Task: estimate the ML-r2SCAN+rVV10 result for As9Sb66Te25 glass (remark: a learned potential made the glass).
Answer: energy of formation ΔEf 0.1 eV atom⁻¹

Task: estimate the ML-r2SCAN+rVV10 result for Ga26Te74 glass (remark: a learned potential made the glass).
Answer: energy of formation ΔEf -0.1 eV atom⁻¹

Q: What does ML-r2SCAN give for non-crystalline B21Fe63Zr16 (remark: a learned potential made the glass)?
A: The energy of formation ΔEf is 0.0 eV atom⁻¹.

Q: What does ML-r2SCAN+rVV10 give for amorphous Sn67Ga17La8W8 oxide (remark: a learned potential made the glass)?
A: The energy of formation ΔEf is -2.0 eV atom⁻¹.

Q: What does ML-r2SCAN+rVV10 give for Ga53Te17W30 glass (remark: a learned potential made the glass)?
A: The energy of formation ΔEf is 0.2 eV atom⁻¹.

Q: What does ML-r2SCAN+rVV10 give for B0.64Si0.36OxNy glass (N/(N+O) = 0.79) (remark: a learned potential made the glass)?
A: The energy of formation ΔEf is -1.3 eV atom⁻¹.

Q: What does ML-r2SCAN+rVV10 give for amorphous Zr48N19C28H5 at 2.852 g/cm³ (remark: a learned potential made the glass)?
A: The energy of formation ΔEf is -0.7 eV atom⁻¹.

Task: estimate the ML-r2SCAN+rVV10 result for Ga0.61Sc0.39O1.5 glass (remark: a learned potential made the glass).
Answer: energy of formation ΔEf -2.7 eV atom⁻¹

Task: estimate the ML-r2SCAN+rVV10 result for Ga23Se37Zr40 glass (remark: a learned potential made the glass).
Answer: energy of formation ΔEf -0.9 eV atom⁻¹

Task: estimate the ML-r2SCAN+rVV10 result for Si0.94Ge0.06OxNy glass (N/(N+O) = 0.7) (remark: a learned potential made the glass).
Answer: energy of formation ΔEf -1.5 eV atom⁻¹

Q: What does ML-r2SCAN+rVV10 give for Ge37S43Se20 glass (remark: a learned potential made the glass)?
A: The energy of formation ΔEf is -0.2 eV atom⁻¹.

Q: What does ML-r2SCAN+rVV10 give for Ti0.87La0.13OxNy glass (N/(N+O) = 0.19) (remark: a learned potential made the glass)?
A: The energy of formation ΔEf is -3.0 eV atom⁻¹.

Q: What does ML-r2SCAN+rVV10 give for Sc2O3-Nb2O5-Al2O3-CaO glass (30.5 mol% Nb2O5, 19 mol% Al2O3 and 9.5 mol% CaO, balance Sc2O3) (remark: a learned potential made the glass)?
A: The energy of formation ΔEf is -3.3 eV atom⁻¹.

Task: estimate the ML-r2SCAN result for non-crystalline Co61Mo8P31 (remark: a learned potential made the glass).
Answer: energy of formation ΔEf -0.2 eV atom⁻¹

Task: estimate the ML-r2SCAN+rVV10 result for Ge5S67Te28 glass (remark: a learned potential made the glass).
Answer: energy of formation ΔEf 0.1 eV atom⁻¹

Q: What does ML-r2SCAN+rVV10 give for amorphous Zr50Al41Si9 oxide (remark: a learned potential made the glass)?
A: The energy of formation ΔEf is -3.4 eV atom⁻¹.